This document contains no calculations or measurements, only machine-learned estimates of what each named method would give. Some random noise has been added.

For an interface between Hf2Cu and Si(100) containing substitutional Se (remark: an idealized interface), the dopant segregation energy (positive if the dopant prefers the semiconductor interior to every interface site) expected from ML-estimated r²SCAN is -3.5 eV.
In this work, the segregation energy (dopant energy at the best interface site minus that inside the semiconductor) for the CoSi/Si(110) heterointerface hosting one Mg atom in place of a host Si atom (remark: an idealized interface) at the ML-estimated r²SCAN level is -3.1 eV.
For B on a host lattice site in the interfacial region of Hf5Ge3 (Mn5Si3 type)/SiGe(110) (remark: an idealized interface), the energy of segregation (dopant at the optimal interface site minus dopant in the semiconductor) at the ML-estimated r²SCAN level of theory is -0.6 eV.
ML-estimated r²SCAN segregation energy (best interface site versus semiconductor bulk, negative values favour pile-up) for one Be atom in place of a host Si atom at the ErBi/Si(110) interface (remark: an idealized interface): -1.6 eV.
Next is the C_i defect at an interface site in the Pb (fcc)/Si(100) stack (remark: an idealized interface), where ML-estimated r²SCAN puts the minimum segregation energy (interface minus semiconductor interior, at the most favourable site) at -1.82 eV.
Evaluating the interface segregation energy (referenced to the dopant inside the semiconductor, negative if the best interface site attracts it) for a single Sc interstitial located at the Ge(100)/ZrGe boundary (remark: an idealized interface) with ML-estimated r²SCAN gives -2.5 eV.
